Estimated by a model fitted to DFT

## V(100) [Im-3m] on Nb3B4(001) [Immm]
ML-r²SCAN+rVV10 results
work of separation W_sep: 4.51 J/m^2

## Cd(0001) bonded to Li2SiO3(100)
ML-r²SCAN+rVV10 results
remark: this method failed a lab check: a work of adhesion's change between two substrates
work of separation W_sep: 0.3 J/m^2

## Fm-3m LaBi(100) on Fm-3m LiH(100)
ML-r²SCAN+rVV10 results
remark: this method failed a lab check: work of separation
work of separation W_sep: 0.4 J/m^2

## HfN(100) [Fm-3m] on Th(100) [Fm-3m]
ML-r²SCAN+rVV10 results
work of separation W_sep: 2.15 J/m^2